Neither calculated nor measured, every value below is a machine-learned model's estimate of what the named method would find. Some random noise has been added.

ML-predicted HSE06 predicts the pairing energy (positive = bound) for neutral pair from neutral constituents for the Co–Ba complex (Co_i–Ba_Ge) in zincblende SiGe (an ordered alloy) to be 2.3 eV.
Based on ML-predicted HSE06, the interstitial detachment energy (cost of moving the added interstitial far from the cluster, all species neutral) for the nickel interstitial held at a cluster of four Be substituted next to a vacancy in Si is estimated at 1.8 eV.
The binding energy E_b for neutral pair from neutral constituents (positive means attraction) that ML-predicted HSE06 assigns to the Na-Ti pair (Na_i–Ti_Ge) in α-germanium is 0.4 eV.
With exchange and correlation described by ML-predicted HSE06, the complex binding energy (neutral defects, energy cost of separating the pair) for the (Sc_i–S_i) defect complex in Si is about 1.6 eV.
[ML-predicted HSE06] The binding energy Eb for neutral defects (positive means attraction) for In on Si's site next to interstitial S in diamond cubic Si (Fd-3m) is about 1.0 eV.
Note on the Ag-W pair (Ag$_{\mathrm{Si}}$–W$_{\mathrm{i}}$) in diamond cubic Si (Fd$\bar{3}$m): pairing energy (neutral pair from neutral constituents, energy released on pairing) with ML-predicted HSE06 is about 1.9 eV.
The binding energy (positive if they attract) (between neutral defects) for a vacancy of Si next to Ti on Si's site in diamond cubic Si (Fd-3m), according to ML-predicted HSE06, is 3.0 eV.
The ML-predicted HSE06 value of the binding energy (neutral defects, positive if bound) for a fluorine–nickel defect pair (F(i)–Ni(i)) in zinc-blende Si0.5Ge0.5 (F-43m, No. 216, chemically ordered alloy) is about 1.2 eV.
Here the interstitial-to-cluster binding energy for the Zr_i defect bound to a complex of one vacancy and three B on adjoining lattice sites in germanium (remark: all defects neutral) is given by ML-predicted HSE06 as 5.1 eV.
Evaluating the binding energy (positive if bound) for neutral defects for the Li(i)–H(Si) complex in zincblende Si0.5Ge0.5 (F-43m, atomically ordered alloy) with ML-predicted HSE06 gives 1.72 eV.
Here the binding energy (positive if they attract) (between neutral defects) for Hf at a substitutional site next to Cu at a substitutional site in α-germanium is given by ML-predicted HSE06 as 1.3 eV.
ML-predicted HSE06 predicts the binding energy (positive if they attract) (between neutral defects) for the manganese–indium complex (Mn_i–In_Si) in silicon to be about 1.42 eV.
Turning to the Ni_Si–Cu_Si center in diamond cubic elemental silicon (Fd-3m), the ML-predicted HSE06 binding energy for neutral pair from neutral constituents (energy cost of separating the pair) amounts to 0.8 eV.
System: a substitutional Ru impurity at the Si site paired with a substitutional vanadium impurity at the Si site in zinc blende Si$_{0.5}$Ge$_{0.5}$ (an ordered alloy); functional: ML-predicted HSE06; binding energy (neutral defects, positive = bound): 1.0 eV.
ML-predicted HSE06 binding energy for neutral defects (isolated defects minus complex) for interstitial Al next to interstitial Cl in diamond-cubic Ge (Fd-3m): about 0.5 eV.
